These calculated values have been blurred a little, so none is exact.

For a system consisting of hexagonal palladium silicide (10-10) on tetragonal gold(I) iodide (001) (remark: this method failed a lab check: a barrier's change between two metals on one substrate), the approximate r2SCAN+rVV10 with HSE06 band edges φ_Bp is 1.1 eV.
Going by approximate r2SCAN with HSE06 band edges, the φ_Bp for RhSn on Ge(110) (remark: this method failed its lab check) should be about 0.35 eV.
For cubic ruthenium aluminide (110) on rhombohedral copper indium oxide (01-12) (remark: this method failed a lab check: a barrier's change between two metals on one substrate), approximate r2SCAN+rVV10 with HSE06 band edges gives the φ_Bp as about 1.4 eV.
For zirconium monosilicide deposited on silicon(110), with segregated P (remark: this method failed its lab check), the approximate r2SCAN with HSE06 band edges φ_Bp is 0.87 eV.
For reference, the approximate r2SCAN+rVV10 with HSE06 band edges φ_Bp for orthorhombic Cr3C(010) on hexagonal actinium chloride (10-10) (remark: this method failed a lab check: a barrier's change between two metals on one substrate) is 4.76 eV.
